| formula | theory | valence offset (film less substrate) [eV] |
|---|---|---|
| InSb (110) on Ba2PbO4 (001) | ML-r2SCAN+rVV10 with HSE06 band edges | 2.23 |
| monoclinic Ga2O3 (100) on BaZrO3 (100), fit 2 | ML-r2SCAN+rVV10 with HSE06 band edges | -0.48 |
| ZnIn2Se4 (100) on La2Si2O7 (001) | ML-r2SCAN+rVV10 with HSE06 band edges | 1.78 |
| F-43m AlSb(110) on P42/nmc ZrO2(001) | ML-r2SCAN+rVV10 with HSE06 band edges | 4.29 |